These calculated values have been blurred a little, so none is exact

approximate HSE06 hybrid DFT gives the Hf_Al–Sr_La complex in rhombohedral LaAlO3 [R-3c, no. 167] an association energy for (Hf_Al–Sr_La)• formed from Hf_Al• + Sr_La× (positive = bound) of 0.41 eV.
approximate HSE06 hybrid DFT predicts that C on N's site next to Li on Al's site in wurtzite AlN [P63mc] (remark: C_N–Li_Al(+3) can rearrange into a lower defect; C_N–Li_Al(+2) has rearranged away from the named sites; C_N–Li_Al can rearrange into a lower defect) has a (2+/3+) level relative to the valence band maximum of 0.82 eV.
approximate r2SCAN meta-GGA predicts that vanadium migration by the vacancy mechanism in W [Im-3m] (bcc, on W's site, paired with a vacancy of W) has a migration barrier in all three dimensions of 1.41 eV.
approximate HSE06 hybrid DFT predicts that the B_Si–Ge_Si complex in alpha-quartz SiO2 has an association energy for (B_Si–Ge_Si)′ formed from B_Si′ + Ge_Si× (positive = bound) of 0.21 eV.
approximate HSE06 hybrid DFT predicts that the As_Si–Vac_Si complex in zinc-blende SiGe (chemically ordered alloy) (remark: As_Si–v_Si(-1) can rearrange into a lower defect; As_Si–v_Si(-2) can rearrange into a lower defect) has a (2-/-) level relative to the valence band maximum of 1.2 eV.
approximate HSE06 hybrid DFT predicts that diffusion of interstitial sulfur in zircon-type HfSiO4 [I4_1/amd, no. 141] (q = -2) (remark: In r2SCAN a form with the displaced host atom further from the guest, or the host further rearranged, lies up to 0.7 eV below the lowest compact form) has a migration energy (Em) parallel to [0 0 1] of 0.5 eV.
approximate HSE06 hybrid DFT predicts that the Hf_Al–Hf_Al complex in theta-Al2O3 [C2/m, no. 12] has an association energy for neutral defects (positive = bound) of 1.06 eV.
approximate HSE06 hybrid DFT predicts that Al on Ga's site next to a vacancy of O in beta-Ga2O3 [C2/m] has an association energy for n-type limit, EF = Ec (positive = bound) of -0.17 eV.